Within ML-r2SCAN+rVV10, a neutral missing lithium atom (V(Li)) in LiPrSe2 (space group R-3m) (remark: 4f moments left out) is found to have a ΔM_tot per vacancy of 0.081 Bohr magnetons.
A neutral missing oxygen atom (V(O)) in CaMgO2 (space group Pmmn) was studied in ML-r²SCAN, where its ΔM_tot per vacancy equals 0.000 Bohr magnetons.
Within ML-r²SCAN, a neutral O vacancy in Cu2CoWO6 (space group R3) is found to have a ΔM_tot per vacancy of 0.009 Bohr magnetons.
A neutral missing selenium atom (V(Se)) in Cs2Sn2Se3 (space group C2/c) was studied in ML-r2SCAN+rVV10, where its ΔM_tot per vacancy equals -0.003 Bohr magnetons.